RbScS2 (space group R-3m) by ML-DD-RSH-CAM with spin-orbit coupling => predicted electronic band gap 3.4 eV
NiIn4C2 (space group P21) by ML-HSE06 => predicted electronic band gap 0.0 eV